Machine-learning estimates, not calculations

zinc-blende CdTe, vacancy-assisted Mn on Cd sites (with V_Cd) [-3] | ML-HSE06 | migration barrier 1.24 eV
wurtzite AlN in P63mc, O substituting for N in the first coordination shell of Ba at a site normally held by Al | ML-HSE06 | binding energy (attraction positive) for Ba_Al(0) + O_N(+1) → Ba_Al–O_N(+1) 1.21 eV
rutile SnO2, Mo_Sn substitution next to a vacancy on the Sn site | ML-predicted HSE06 | binding energy (attraction positive) for Mo_Sn(+1) + v_Sn(-3) → Mo_Sn–v_Sn(-2) 3.83 eV
GaP in F-43m, interstitial Mo diffusion, zinc-blende, charge +2 | surrogate r2SCAN | migration barrier 1.24 eV
tetragonal SrTiO3, empty Sr lattice site with Mo substituting for Sr as its nearest neighbour | estimated HSE06 | association energy for Mo_Sr(+3) + v_Sr(-2) → Mo_Sr–v_Sr(+1) 0.39 eV
α-Al2O3, substitutional Mg on the Al sublattice paired with a W_Al substitution | ML-HSE06 | complex binding energy, Mg_Al(-1) + W_Al(-1) → Mg_Al–W_Al(-2) -0.35 eV
4H-SiC, complex of O at a C site and a Sc_Si substitution | ML-HSE06 | binding energy of the 0 complex 2 eV
ferroelectric orthorhombic HfO2, Lu on Hf's site next to interstitial Co | surrogate HSE06 (remark: shallow levels aren't counted) | (0/-1) level measured from the valence band maximum 4.53 eV
B4 ZnO, F at a site normally held by O and interstitial Mn side by side | surrogate HSE06 | binding energy evaluated at mid-gap -0.84 eV
A-La2O3, W_La-La_i complex | ML-estimated HSE06 | pair binding energy at total charge +3 0.99 eV
m-ZrO2, C on Zr's site next to Ge on Zr's site | surrogate HSE06 | binding energy (positive if they attract) (C_Zr(+1) + Ge_Zr(+1) → C_Zr–Ge_Zr(+2)) 0.82 eV
Hf0.5Zr0.5O2 in hafnia's polar orthorhombic form, with Hf and Zr in alternate (001) planes, complex of La substituting for Zr and Re in place of one Zr atom | ML-HSE06 (remark: shallow levels aren't counted) | ε(-3/-4) − E_V 5.25 eV
SiO2 in P3221, Pt interstitial, q = +1, α-quartz | ML-HSE06 | energy barrier for diffusion (excluding formation) 0.55 eV
beta-Si3N4, C-on-N substitution with K at an interstitial site as its nearest neighbour | ML-predicted HSE06 | binding energy (positive if they attract) (Fermi level at mid-gap) 0.93 eV
hexagonal GaN, Nb_Ga substitutional defect in the first coordination shell of one Cr atom in an interstitial position | ML-HSE06 | binding energy with pair and constituents neutral 1.09 eV
MgO in Fm-3m, complex of one N atom in an interstitial position and a single B atom replacing Mg at nearest-neighbour separation | ML-estimated HSE06 (remark: shallow levels aren't counted) | energy of the -1/-2 transition above the valence band top 6.19 eV
C in Fd-3m, hafnium migration by the interstitial mechanism, diamond-cubic, charge +2 | ML-estimated r2SCAN | kinetic barrier to long-range diffusion 2.85 eV
diamond-cubic Ge, nearest-neighbour pair of substitutional Cr on the Ge site and Ga at a site normally held by Ge | ML-HSE06 | binding energy of the -1 complex 0.02 eV
beta-Ga2O3 in C2/m, C_O substitution paired with substitutional yttrium on the gallium sublattice | surrogate HSE06 (remark: shallow levels aren't counted) | ε(+3/+2) − E_V 2.27 eV
hexagonal BN, substitutional fluorine on the nitrogen sublattice paired with a copper atom at an interstitial site | surrogate HSE06 (remark: shallow levels aren't counted) | energy of the +1/0 transition below the conduction band bottom 2.18 eV
hafnon, HfSiO4, P at a site normally held by Si adjacent to an interstitial K atom | surrogate HSE06 | binding energy (positive if they attract) (between neutral defects) 3.45 eV
wurtzite BeO in P63mc, one Se atom in place of a host O atom as a nearest neighbour of interstitial Li | ML-HSE06 | binding energy (positive if they attract) (Se_O(0) + Li_i(+1) → Se_O–Li_i(+1)) 0.22 eV
Si, Si-site W with an adjacent Si vacancy carrying total charge 0, diamond-cubic | surrogate r2SCAN | activation energy for migration 2.23 eV
Si2N2O in Cmc21, first-neighbour pair formed by Be at a site normally held by Si and the O_N substitutional defect | ML-HSE06 | binding energy associated with Be_Si(-2) + O_N(-1) → Be_Si–O_N(-3) -0.91 eV
WS2, Be on interstitial sites in the +2 charge state, bulk 2H | ML-HSE06 | migration energy 0.6 eV
zinc-blende SiGe in F-43m, first-neighbour pair formed by one Cu atom in an interstitial position and Re occupying one Si site, an ordered alloy | ML-estimated HSE06 (remark: shallow levels aren't counted) | transition level for +2/+1 relative to the VBM 0.23 eV
zinc-blende ZnS, Cu on the Zn site paired with a Zn vacancy in the -1 charge state | ML-estimated r2SCAN | rate-limiting migration barrier 1.56 eV